Output of a DFT surrogate for possibly hypothetical materials.

We ran ML-GW (G₀W₀@r2SCAN) on AuHgF<sub>5</sub> (space group C2/c, monoclinic) and found that its predicted E<sub>g</sub> is 3.92 eV.
When GeSbSe glass (atomic ratio Ge:Sb:Se = 30:12:58) is calculated with an ML model of a learned potential, the ρ is 4.64 g/cc.